Machine-learning estimates, not calculations

Calculations on NiAl(110) on Si3N4(0001) (α-silicon nitride structure) with ML-predicted r2SCAN+rVV10 (remark: this method failed its lab check) yield a work of separation W_sep of 1.82 J m⁻².
Calculations on Li₂Se (110) (Fm3̄m) with a CsCl (100) (Pm3̄m) overlayer with ML-predicted r2SCAN+rVV10 yield a work of separation W_sep of 0.6 J m⁻².
With ML-predicted r2SCAN+rVV10, we obtain for CaPtF₆ (011̄2) (R3̄) with a MgBe₂N₂ (0001) (P3̄m1) overlayer a work of separation W_sep of 0.88 J m⁻².
With ML-predicted r2SCAN+rVV10, we obtain for Cmcm HfGe2(010) on P63/mmc WS2(0001) (remark: this method failed a lab check: work of separation) a work of separation W_sep of 0.76 J m⁻².
Calculations on TaRu (101) (P4/mmm) with a CuAu₃ (100) (Pm3̄m) overlayer with ML-predicted r2SCAN+rVV10 yield a work of separation W_sep of 3.72 J m⁻².
Calculations on F-43m YPtSb(110) on P3221 SiO2(10-11) with ML-predicted r2SCAN+rVV10 yield a work of separation W_sep of 2.39 J m⁻².
With ML-predicted r2SCAN+rVV10, we obtain for ZrB₁₂ (111) (Fm3̄m) with a Cu (111) (Fm3̄m) overlayer a work of separation W_sep of 4.3 J m⁻².
Calculations on Sr₃V₂O₈ (0001) (R3̄m) with a Ni₂Si (001) (Pnma) overlayer with ML-predicted r2SCAN+rVV10 (remark: this method failed a lab check: work of separation) yield a work of separation W_sep of 1.2 J m⁻².
With ML-predicted r2SCAN+rVV10, we obtain for Fm-3m Cu(100) on P42/nmc HfO2(100) (remark: this method failed a lab check: work of separation) a work of separation W_sep of 1.15 J m⁻².
Calculations on InSe (0001) (P6₃/mmc) with a CoSn (0001) (P6/mmm) overlayer with ML-predicted r2SCAN+rVV10 (remark: this method failed a lab check: work of separation) yield a work of separation W_sep of 1.02 J m⁻².
Calculations on HfTe₂ (0001) (P3̄m1) with a PdCoO₂ (0001) (R3̄m) overlayer with ML-predicted r2SCAN+rVV10 yield a work of separation W_sep of 2.1 J m⁻².
Calculations on GeTe (100) (Fm3̄m) with a LaYO₃ (001) (Pnma) overlayer with ML-predicted r2SCAN+rVV10 yield a work of separation W_sep of 1.04 J m⁻².